Surrogate-model predictions for materials that may not exist (not simulated directly).

crystal	space group	system	method	remark	transition level above valence band (+1/0) [eV]
Ge1 S3 Sn1	C2/m	antisite germanium on the tin sublattice (Ge_{Sn})	ML-HSE	further charges may be stable	0.17